Approximate values: calculated results with some random noise added.

The pairing energy (neutral defects, energy released on pairing) obtained with approximate HSE for Ti on Si's site next to interstitial H in 4H-SiC (P63mc) is 0.9 eV.
Within the approximate r2SCAN with hybrid band edges approximation, the valence band offset (VBO, hole barrier) for the GaN–amorphous Zr0.6Ba0.4O1.16N0.29 interface (remark: a learned potential made the glass) takes the value 0.50 eV.
The short answer is that the approximate r2SCAN+rVV10 with HSE06 band edges valence-band edge of phosphorene above that of WSeTe for WSeTe on phosphorene (remark: this method failed a lab check: barrier for holes) is about -0.50 eV.
As for substitutional F on the O site complexed with substitutional Sc on the Hf site in monoclinic hafnium(IV) oxide (P2_1/c, #14), the lowest energy found at a separation of 3.92 Å relative to the nearest-neighbor pair (charge state 0) with approximate r²SCAN comes out at about 0.23 eV.
Note on Pd_i migration in α-quartz germanium(IV) oxide (charge state +2): upper limit on E_mig for 3D diffusion with approximate r²SCAN is 1.7 eV.
Within the approximate HSE approximation, the ΔE_seg (bulk Ge → interface) for Ge on (001)-oriented Si0.25Ge0.75 with In occupying Ge or Si lattice sites at the interface (1.59×10¹⁴ cm⁻²) (remark: the alloy is an ordered stand-in) takes the value 0.05 eV.
Approximate r²SCAN | Zn_i migration in zircon-type ZrSiO4 (charge state +2) | migration energy (E_m) parallel to [0 0 1] | 0.19 eV
Approximate r²SCAN puts the pairing energy ((B_Ga-H_i)^{+} formed from B_Ga^{0} + H_i^{+}, energy released on pairing) for substitutional B on the Ga site complexed with a H interstitial in ZB gallium monoarsenide at about -0.16 eV.
